Output of a DFT surrogate for known or invented materials (not first-principles results)

Cu₂SnTe₃ [Imm2, #44], neutral missing tellurium atom, Te-rich by ML-r2SCAN+rVV10 -> E_form 1.56 eV
Be₂GeN [R3̄m, #166], neutral missing nitrogen atom, N-rich by ML-r²SCAN -> E_form 4.53 eV
Au₅Si₂S₇ [Cc, #9], neutral missing sulfur atom, S-rich by ML-r²SCAN -> E_form 1.24 eV
Ti4NbC4N [C2/m], neutral N vacancy, N-rich by ML-r²SCAN -> E_form 2.64 eV
SiSe₂ (silicon diselenide) [I4̄m2, #119], neutral missing selenium atom, Se-rich by ML-r2SCAN+rVV10 -> E_form 2.03 eV
SnZr2Si [Pc], neutral Sn vacancy, Sn-rich by ML-r²SCAN -> E_form 2.37 eV
K2Na2Y3ThO12 [P-1], neutral O vacancy, O-rich by ML-r²SCAN -> E_form 0.69 eV
RbAc₂CuTeSe₃ [Cmcm, #63], neutral missing tellurium atom, Te-rich by ML-r2SCAN+rVV10 -> E_form 4.30 eV
PdCo13 [C2/m], neutral Co vacancy, Co-rich by ML-r²SCAN -> E_form 1.47 eV
KTlRe2O8 [P-1], neutral Tl vacancy, Tl-rich by ML-r²SCAN -> E_form 3.01 eV
TlAlTe₂ [I4/mcm, #140], neutral missing tellurium atom, Te-rich by ML-r2SCAN+rVV10 -> E_form 2.63 eV
HgW₂Se₂S₂ [R3̄m, #166], neutral missing mercury atom, Hg-rich by ML-r²SCAN -> E_form 0.87 eV
Ag₂PbGeSe₄ [Ama2, #40], neutral missing silver atom, Ag-rich by ML-r²SCAN -> E_form 0.48 eV
LiTi₂VN₄ [R3̄m, #166], neutral missing nitrogen atom, N-rich by ML-PBEsol -> E_form 1.71 eV
La3Cr4AmO12 [Pm], neutral Cr vacancy, Cr-rich by ML-r²SCAN -> E_form 4.36 eV
MgSnAs₂ [I4̄2d, #122], neutral missing arsenic atom, As-rich by ML-r2SCAN+rVV10 -> E_form 2.24 eV
Sm₂Te₃ (samarium(III) telluride) [R3̄m, #166], neutral missing tellurium atom, Te-rich by ML-r2SCAN+rVV10 -> E_form 3.55 eV
YSc₂ZrO [P4/mmm, #123], neutral missing oxygen atom, O-rich by ML-r²SCAN -> E_form 6.77 eV
Ba₅Mn₃Hg₂P₅F₅ [R3m, #160], neutral missing phosphorus atom, P-rich by ML-r²SCAN -> E_form 2.05 eV
TiSe₂ (titanium diselenide) [P3̄m1, #164], neutral missing selenium atom, Se-rich by ML-r2SCAN+rVV10 -> E_form 2.10 eV
Ca₂NiGe [R3m, #160], neutral missing calcium atom, Ca-rich by ML-r²SCAN -> E_form 2.02 eV
CaZrO₃ (calcium zirconium oxide) [Pnma, #62], neutral missing oxygen atom, O-rich by ML-r²SCAN -> E_form 7.11 eV
Mo₄AlC₃ [P6₃/mmc, #194], neutral missing molybdenum atom, Mo-rich by ML-r²SCAN -> E_form 1.51 eV
ZnGa₂O₄ (zinc gallate) [Imma, #74], neutral missing zinc atom, Zn-rich by ML-r²SCAN -> E_form 5.76 eV
Al [I41/amd], neutral Al vacancy, Al-rich by ML-r²SCAN -> E_form 0.75 eV
YZn₆Cu₃Pt₃ [I4₁32, #214], neutral missing copper atom, Cu-rich by ML-r²SCAN -> E_form 0.81 eV
Sr6BiO7 [R-3], neutral O vacancy, O-rich by ML-r2SCAN+rVV10 -> E_form 4.21 eV
TmOBr [R3̄m, #166], neutral missing thulium atom, Tm-rich by ML-r²SCAN -> E_form 13.55 eV
HfNbC2 [I41/amd], neutral Hf vacancy, Hf-rich by ML-r²SCAN -> E_form 6.43 eV
Na₃Nd(BO₃)₂ [P2₁/c, #14], neutral missing oxygen atom, O-rich by ML-r2SCAN+rVV10 -> E_form 6.31 eV
RbYGeSe₃ [P2₁/m, #11], neutral missing selenium atom, Se-rich by ML-r2SCAN+rVV10 -> E_form 2.89 eV
MgInAsSe [R3m, #160], neutral missing selenium atom, Se-rich by ML-LDA -> E_form 3.72 eV